Formula	Functional	Remark	Electron barrier [eV]
film of Pt₅Ga₃ on GaN (10-10)	ML-r2SCAN with HSE06 band edges	this method failed a lab check	1.14
film of Pd on ZnO (000-1)	ML-r2SCAN with HSE06 band edges	this method failed a lab check	0.64
TiCu on Si(001)	ML-r2SCAN with HSE06 band edges	this method failed a lab check	0.30
film of Ti₂Pd on InGaAs₂ (110)	ML-r2SCAN with HSE06 band edges	this method failed a lab check	-0.18
film of Ni on Si (100), with interfacial Er	ML-r2SCAN with HSE06 band edges	this method failed a lab check; 4f levels left out	0.39
ZrRh3 on Ge(110)	ML-r2SCAN with HSE06 band edges	this method failed a lab check	0.58
film of Pd₃Sn on c-BN (110)	ML-r2SCAN with HSE06 band edges	this method failed a lab check	2.54
film of YSb on Si (100), with interfacial W	ML-r2SCAN with HSE06 band edges	this method failed a lab check	0.38
film of PdSb on GaN (10-10)	ML-r2SCAN with HSE06 band edges	this method failed a lab check	1.24
film of Re on O-terminated diamond (100)	ML-r2SCAN with HSE06 band edges	this method failed a lab check	3.41
film of Rh₂Ge on In₂AsP (001)	ML-r2SCAN with HSE06 band edges	this method failed a lab check	0.05
film of Ca₂N on Ge (100)	ML-r2SCAN with HSE06 band edges	this method failed a lab check	0.41
film of LaRu₂ on InP (100)	ML-r2SCAN with HSE06 band edges	this method failed a lab check	0.03
film of TiAl₃ on InAlP₂ (001)	ML-r2SCAN with HSE06 band edges	this method failed a lab check	0.90
film of TaIr on β-Ga₂O₃ (100)	ML-r2SCAN with HSE06 band edges	this method failed a lab check	0.34
film of Zr₂Pd on AlGaN₂ (10-10)	ML-r2SCAN with HSE06 band edges	this method failed a lab check	1.48